Crystal, Method, Remark, ΔVth [V]
amorphous SiO2/HfO2 stack with an oxide layer whose cations are 75% tellurium and 25% magnesium, ML-r²SCAN, a learned potential made the glass; this method failed a lab check; the HfO2 is largely crystalline, -0.727
amorphous SiO2/HfO2 with an oxide layer of 50% Na and 50% W, ML-r²SCAN, a learned potential made the glass; this method failed a lab check; the HfO2 is largely crystalline, -1.008
amorphous SiO2/HfO2 stack with an oxide layer whose cations are 75% thulium and 25% tin, ML-r²SCAN, a learned potential made the glass; this method failed a lab check; the HfO2 is largely crystalline, -0.212
amorphous SiO2/HfO2 stack with an oxide layer whose cations are 50% indium and 50% cerium, ML-r²SCAN, a learned potential made the glass; this method failed a lab check; the HfO2 is largely crystalline, -0.342
amorphous SiO2/HfO2 with an oxide layer of 50% Ac and 50% V, ML-r²SCAN, a learned potential made the glass; this method failed a lab check; the HfO2 is largely crystalline, -0.407
"(Ga,Sc)Ox-inserted amorphous SiO2/HfO2 at a cation dose of 10.9×10¹⁴ cm⁻² (50% Ga, 50% Sc)", ML-r²SCAN, a learned potential made the glass; this method failed a lab check; the HfO2 is largely crystalline, -0.034
amorphous SiO2/HfO2 stack with an oxide layer whose cations are 75% niobium and 25% mercury, ML-r²SCAN, a learned potential made the glass; this method failed a lab check; the HfO2 is largely crystalline, -0.482
amorphous SiO2/HfO2 stack with an oxide layer whose cations are 50% magnesium and 50% thorium, ML-r²SCAN, a learned potential made the glass; this method failed a lab check; the HfO2 is largely crystalline, -0.342
amorphous SiO2/HfO2 with an oxide layer of 75% Sn and 25% Gd, ML-r²SCAN, a learned potential made the glass; this method failed a lab check; the HfO2 is largely crystalline, -0.120
"amorphous SiO2/HfO2 with an oxide layer of Ho, at 3.6×10¹⁴ cations/cm²", ML-r²SCAN, a learned potential made the glass; this method failed a lab check; the HfO2 is largely crystalline, -0.340
amorphous SiO2/HfO2 stack with an oxide layer whose cations are 50% europium and 50% germanium, ML-r²SCAN, a learned potential made the glass; this method failed a lab check; the HfO2 is largely crystalline, -0.279
amorphous SiO2/HfO2 with an oxide layer of 75% U and 25% Lu, ML-r²SCAN, a learned potential made the glass; this method failed a lab check; the HfO2 is largely crystalline, -0.140
amorphous SiO2/HfO2 stack with an oxide layer whose cations are 50% molybdenum and 50% praseodymium, ML-r²SCAN, a learned potential made the glass; this method failed a lab check; the HfO2 is largely crystalline, -0.401
amorphous SiO2/HfO2 with an oxide layer of 50% Nb and 50% Ge, ML-r²SCAN, a learned potential made the glass; this method failed a lab check; the HfO2 is largely crystalline, -0.146
amorphous SiO2/HfO2 stack with an oxide layer whose cations are 75% dysprosium and 25% strontium, ML-r²SCAN, a learned potential made the glass; this method failed a lab check; the HfO2 is largely crystalline, -0.622
amorphous SiO2/HfO2 stack with an oxide layer whose cations are 50% gallium and 50% molybdenum, ML-r²SCAN, a learned potential made the glass; this method failed a lab check; the HfO2 is largely crystalline, -0.018
amorphous SiO2/HfO2 stack with an oxide layer whose cations are 50% strontium and 50% niobium, ML-r²SCAN, a learned potential made the glass; this method failed a lab check; the HfO2 is largely crystalline, -0.661
amorphous SiO2/HfO2 with an oxide layer of 75% Be and 25% P, ML-r²SCAN, a learned potential made the glass; this method failed a lab check; the HfO2 is largely crystalline, 0.016
amorphous SiO2/HfO2 stack with an oxide layer whose cations are 75% protactinium and 25% beryllium, ML-r²SCAN, a learned potential made the glass; this method failed a lab check; the HfO2 is largely crystalline, -0.141
amorphous SiO2/HfO2 stack with an oxide layer whose cations are 75% cerium and 25% scandium, ML-r²SCAN, a learned potential made the glass; this method failed a lab check; the HfO2 is largely crystalline, -0.438
amorphous SiO2/HfO2 stack with an oxide layer whose cations are 50% niobium and 50% strontium, ML-r²SCAN, a learned potential made the glass; this method failed a lab check; the HfO2 is largely crystalline, -0.678
amorphous SiO2/HfO2 stack with an oxide layer whose cations are 75% gallium and 25% bismuth, ML-r²SCAN, a learned potential made the glass; this method failed a lab check; the HfO2 is largely crystalline, -0.164
amorphous SiO2/HfO2 stack with an oxide layer whose cations are 75% promethium and 25% calcium, ML-r²SCAN, a learned potential made the glass; this method failed a lab check; the HfO2 is largely crystalline, -0.666
amorphous SiO2/HfO2 stack with an oxide layer whose cations are 75% phosphorus and 25% molybdenum, ML-r²SCAN, a learned potential made the glass; this method failed a lab check; the HfO2 is largely crystalline, -0.457